| formula | symmetry | functional | estimated electronic band gap [eV] |
|---|---|---|---|
| MoRh2Pd6 | P42/mnm | ML-r2SCAN meta-GGA | 0.00 |